Estimates, from a fitted model

# ML-estimated c-axis length [Angstrom]; ML-estimated room-temperature thermal conductivity [W/(cm K)]; ML-estimated volume per atom [Å³ per atom]; ML-estimated bulk modulus [GPa]
BaFe2Ge2 [I4/mmm]: 13.75, 0.021, 20.3, 65
hexagonal Fe1 K6 S4 [P63mc]: 7.89, 0.015, 29.4, 24.8
hexagonal P2 Ru1 Sc6 [P-62m]: 4.405, 0.036, 19.19, 93
trigonal F6 Rb2 Ti1 [P-3m1]: 5.20, 0.017, 16.33, 24.6
Sn0.2Ge3.8TeSe3 [R3m]: 18.36, 0.0079, 24.9, 37.0
hexagonal As3 La1 Mg3 [P63/mmc]: 14.62, 0.033, 24.4, 53
trigonal Li2Zn3SiAs2.4P1.6 [P-3m1]: 8.31, 0.034, 18.38, 61
tetragonal Cl2 Ni1 O2 Pb2 [I4/mmm]: 13.73, 0.013, 19.42, 42.4
trigonal Bi2 Rh1 V3 [P-3m1]: 6.50, 0.034, 18.85, 92
rhombohedral S8 Sr1 Ta6 [R-3]: 13.46, 0.022, 19.17, 109